Li on Hg's site in Mg2CdHgSe4 [I-42m] was studied in ML-r2SCAN+rVV10 with HSE06 band edges (remark: further charges may be stable), where its transition level below conduction band (0/-1) equals 1.66 eV.
Within ML-r2SCAN, a (10-10)-oriented Tb2Ni12Ge7 surface [P-6, #174] is found to have a tensile surface stress averaged over directions of 1.72 N/m.